Crystal; Space group; Method; Result
Mg3OSc; Pm-3m; ML-r2SCAN meta-GGA; αs (opaque sample) 40.0 %
Ca8TiNb3Co12Ge16; P-4m2; ML-r2SCAN meta-GGA; reflectivity at 633 nm 49.8 %